Rough figures, taken from calculations and perturbed at random

fluorite CaF2, complex of substitutional yttrium on the calcium sublattice and an extra, interstitial hydrogen atom; approximate HSE06 (remark: the host may rearrange around Y_Ca–H_i(-1)); E_C − ε(0/-1): 1.06 eV
zinc-blende SiGe, complex of Ga substituting for Si and substitutional Sn on the Ge sublattice, an ordered alloy; approximate HSE06 (remark: Sn_Ge(0) can rearrange into a lower defect); binding energy (positive if they attract) (Ga_Si(-1) + Sn_Ge(0) → Ga_Si–Sn_Ge(-1)): 0.49 eV
monoclinic HfO2 in P21/c, La on Hf's site next to Si on Hf's site; approximate HSE06; transition level above valence band (0/-1): 1.17 eV
CuAu-I ordered InGaAs2 in P-4m2, In vacancy beside the As vacancy, an ordered alloy; approximate HSE06 (remark: v_In can rearrange into a lower defect); energy gain upon v_As(+1) + v_In(0) → v_As–v_In(+1): 1.33 eV
beta-Si3N4 in P63/m, C on Si's site next to Ti on Si's site; approximate HSE06; location of ε(-2/-3) above the valence band edge: 5 eV
wurtzite AlN in P63mc, Al vacancy; approximate HSE06 (remark: v_Al can rearrange into a lower defect); -1/-2 level relative to the VBM: 1.98 eV
AlAs, In in interstitial configuration, q = +3, zinc-blende; approximate HSE06; migration energy (in all three dimensions): 1.54 eV
diamond (C), N on C's site next to interstitial H; approximate HSE06; +1/0 charge-state transition energy above the VBM: 0.9 eV